Rough figures, taken from calculations and perturbed at random.

For W₃Sn/a-Al₂O₃ (remark: a learned potential made the glass), approximate r2SCAN meta-GGA gives the unrelaxed W_ad as about 0.8 J m-2.
Approximate r2SCAN meta-GGA puts the energy of transfer from bulk Si₀.₇₅Ge₀.₂₅ to bulk silicon for B in place of Ge or Si at the interface of Si on Si0.75Ge0.25(001) (1.66×10¹⁴ per cm²) (remark: the alloy is an ordered stand-in) at 0.05 eV.
The value we adopt for the approximate r2SCAN+rVV10 with HSE06 band edges Φ_Bn of C2/m NbSb₂(201̄)/P2₁ HfZrO₄(001) [ferroelectric hafnia (100)] (remark: this method failed a lab check: a barrier's change between two metals on one substrate) is 1.6 eV.
For Cl (interstitial) at the boundary between the Si₀.₅Ge₀.₅ layer and the underlying Ge(001) (areal density 1.55 × 10¹⁴ cm⁻²) (remark: the alloy is an ordered stand-in), we find the approximate HSE06 hybrid DFT site energy inside Si₀.₅Ge₀.₅ with respect to that inside Ge to be -0.22 eV.
Result for Hf on Al's site in wurtzite AlN (P63mc), approximate HSE06 hybrid DFT level, (0/-1) charge transition level below the CBM: 0.39 eV.
Turning to the Fm3̄m CaF₂(111)/C2/m As₂Te₃(100) interface, the approximate r2SCAN+rVV10 with HSE06 band edges VBO (CaF₂ relative to As₂Te₃) amounts to -4.7 eV.
When a Hf–O defect pair (Hf(In)–Oᵢ) in InGaZnO₄ (IGZO) (P2/m, ordered alloy) is treated with approximate HSE06 hybrid DFT, the binding energy of the complex (positive if bound) for neutral defects is about 0.26 eV.
The approximate r2SCAN+rVV10 with HSE06 band edges prediction for the VBO (SrMg₂N₂ relative to GaN) of P-3m1 SrMg2N2(0001) on F-43m GaN(110) is 0.7 eV.
Note on Sn_Al, Sn_Ga or Sn_In at the In₀.₅Al₀.₅P/In₀.₅Ga₀.₅P(001) interface (areal density 1.55 × 10¹⁴ cm⁻²): ΔE_seg (In₀.₅Al₀.₅P bulk → interface) with approximate HSE06 hybrid DFT is 0.00 eV.
Note on migration of the F(N)–v(N) pair in zinc-blende boron nitride (F4̄3m, q=+3) (remark: The guest and the vacancy have formal charges of one sign, so they may repel, and be kept together only by the definition): highest saddle-point energy for solute jumps with approximate HSE06 hybrid DFT is about 4.06 eV.
The binding energy of the complex (positive if bound) for N(O)⁻¹ + Liᵢ⁺¹ -> (N(O)–Liᵢ)⁰ obtained with approximate PBE0 for a N–Li defect pair (N(O)–Liᵢ) in α-quartz silica is 1.42 eV.
We report the approximate PBE0 binding energy of the complex (positive if bound) for C(O)⁺² + S(O)⁰ -> (C(O)–S(O))⁺² for C on O's site next to S on O's site in alpha-quartz SiO2 (P3221) (remark: the host may rearrange around C_O–S_O(+2)) as about 2.1 eV.
Approximate r2SCAN meta-GGA site energy inside Si₀.₇₅Ge₀.₂₅ with respect to that inside Si for Sb in place of Ge or Si at the interface of Si0.75Ge0.25 on Si(110) (1.19×10¹⁴ per cm²) (remark: the alloy is an ordered stand-in): -0.05 eV.
